Compound & Symmetry & System & Theory & IP [eV] \\
\hline
Sr$_2$BiScO$_6$ (0001) & #148 & from the bulk band edges & ML-r²SCAN & 4.79 \\